Rough figures, taken from calculations and perturbed at random.

Within approximate DFT-r2SCAN, the segregation energy (from the interior of Si0.5Ge0.5) for the Br interstitial at the interface between Si0.5Ge0.5 and the Si(110) substrate (0.6×10¹⁴/cm²) (remark: another sort of site lies lower; the alloy is an ordered stand-in) comes to about 0.1 eV.
The predicted binding energy (positive if they attract) (between neutral defects) for the Mg_Ga–O_P complex in zincblende gallium phosphide, using approximate DFT-HSE06, is about 2.4 eV.
Approximate DFT-HSE06 | Ca on Ga's site next to Li on Ga's site in wurtzite GaN (P63mc) (remark: the host may rearrange around Ca_Ga–Li_Ga(0)) | binding energy (positive if they attract) (between neutral defects) | 2.01 eV
Approximate DFT-r2SCAN top of the highest hop in which the guest moves for diffusion of the Cu_Pt-Vac_Pt complex in fcc platinum: about 0.7 eV.
Approximate DFT-r2SCAN | substitutional P on Ge or Si sites at the Ge/Si(111) interface (1.95×10¹⁴/cm²) | energy relative to the main interface site (in place of Si, in the interior of Si) | about -0.1 eV
The approximate DFT-r2SCAN data give the transition level above valence band (+1/0) for the Cd_Ga–In_Ga complex in wurtzite gallium nitride as about -0.31 eV.
In this work, the binding energy (positive if they attract) (La_Hf(-1) + Ta_Hf(-3) → La_Hf–Ta_Hf(-4)) for the La_Hf–Ta_Hf complex in monoclinic HfZrO4 (HZO) (Pc, alloy with ordered site occupancy) (remark: some electrons of La_Hf–Ta_Hf(-4) may be the host's own; some electrons of Ta_Hf(-3) may be the host's own) at the approximate PBE0 level is about 0.09 eV.
